Values estimated by a neural network

Nd₂CoN₃ in No. 71; ML-r2SCAN+rVV10 (remark: 4f moments left out); largest site-resolved magnetic moment 1.34 μ_B
LaZnSi3Ni7 in P-3m1; ML-r2SCAN meta-GGA; largest site-resolved magnetic moment 0.150 μ_B
Rb2GdLuSe8 in Pm; ML-r2SCAN+rVV10; largest site-resolved magnetic moment 7.1 μ_B
CaCu₃Te₄ in No. 63; ML-r2SCAN meta-GGA; largest site-resolved magnetic moment 0.168 μ_B